Formula; Symmetry; Functional; Hole eff. mass [m_e]
BaSrAuSb; F-43m; ML-r²SCAN+rVV10; 0.257